These calculated values have been blurred a little, so none is exact

formula & space group & case & theory & remark & result \\
\hline
ferroelectric orthorhombic hafnium(IV) oxide & - & nearest-neighbor Si_Hf–Si_Hf pair & approximate HSE & - & binding energy (> 0 is attractive) for (Si_Hf–Si_Hf)^{-2} from Si_Hf^{-1} + Si_Hf^{-1} 1.67 eV \\
4H-SiC & P63mc & B on C's site next to Si on C's site & approximate HSE & - & binding energy (> 0 is attractive) for (B_C–Si_C)^{+1} from B_C^{0} + Si_C^{+1} 0.95 eV \\
low quartz (silicon(IV) oxide) & - & nearest-neighbor Va_Si–C_Si pair & approximate HSE & C_Si–v_Si(-4) may not be converged; C_Si–v_Si can rearrange into a lower defect; v_Si(-4) may not be converged & binding energy (> 0 is attractive) for (C_Si–Va_Si)^{-4} from C_Si^{0} + Va_Si^{-4} 0.88 eV \\